Calculated results with some random noise added

According to approximate HSE06, the first-neighbour pair formed by substitutional F on the O site and Al at a site normally held by Hf in polar orthorhombic HfO2 has a binding energy, neutral complex from neutral partners of 5.16 eV.